Estimated by a model fitted to DFT

{"formula": "Sb₂Te(0001)/Al(111) stack", "xc": "ML-estimated r2SCAN+rVV10", "work of interfacial separation [J/m²]": 0.7}
{"formula": "NiGe(111) (MnP type) covered by Ga(010)", "xc": "ML-estimated r2SCAN+rVV10", "remark": "this method has passed no lab check, and failed one on pairs that react", "work of separation (WoS) [J/m²]": 1.91}
{"formula": "ScAlN₂(100) [wurtzite (11-20)]/BeS(110) stack", "xc": "ML-estimated r2SCAN+rVV10", "work of interfacial separation [J/m²]": 0.75}
{"formula": "Fm-3m Rh(111) on Imma BaAg2(011)", "xc": "ML-estimated r2SCAN+rVV10", "work of interfacial separation [J/m²]": 2.38}
{"formula": "MgS(100)/YTaO₄(001) stack", "xc": "ML-estimated r2SCAN+rVV10", "work of interfacial separation [J/m²]": 1.54}
{"formula": "HfB₂(10-11)/TlF₃(010) stack", "xc": "ML-estimated r2SCAN+rVV10", "remark": "this method failed a lab check: work of separation", "work of interfacial separation [J/m²]": 4.08}
{"formula": "RuAl(110) on OsB2(210) (ruthenium diboride structure)", "xc": "ML-estimated r2SCAN+rVV10", "remark": "this method has passed no lab check, and failed one on pairs that react", "work of separation (WoS) [J/m²]": 3.79}
{"formula": "Fe(110)/CrB(010) stack", "xc": "ML-estimated r2SCAN+rVV10", "work of interfacial separation [J/m²]": 5.85}
{"formula": "LiGa(100)/In₄Te₃(010) stack", "xc": "ML-estimated r2SCAN+rVV10", "remark": "this method failed a lab check: work of separation", "work of interfacial separation [J/m²]": 0.61}
{"formula": "Pca21 ZrO2(110) on Fm-3m KI(110)", "xc": "ML-estimated r2SCAN+rVV10", "work of interfacial separation [J/m²]": 0.68}
{"formula": "Nb₃S₄(11-20)/Sr₂PdO₃(001) stack", "xc": "ML-estimated r2SCAN+rVV10", "remark": "this method failed a lab check: work of separation", "work of interfacial separation [J/m²]": 0.48}
{"formula": "Hf₃Ge(110)/RuAs₂(010) stack", "xc": "ML-estimated r2SCAN+rVV10", "remark": "this method failed a lab check: work of separation", "work of interfacial separation [J/m²]": 3.68}